Machine-learning estimates (not simulated directly).

Nd8Cl7O8F (P1) (at 300 K) was studied in ML-r2SCAN+rVV10, where its isotopically pure lattice thermal conductivity equals 2.63 W/m·K.
Within ML-DFT-r2SCAN, Ba2ScOsO6 (Fm-3m) (at 300 K) is found to have an isotopically pure lattice thermal conductivity of 10.0 W/m·K.
AgAlGeO4 (R3c) (temp. 300 K) was studied in ML-DFT-r2SCAN, where its isotopically pure lattice thermal conductivity equals 1.93 W/m·K.
Within ML-r2SCAN+D4, Al2Si4O11 (P-1) is found to have an average lattice thermal conductivity κL at room temperature without isotope scattering (Boltzmann transport equation, r2SCAN) of 8.2 W/m·K.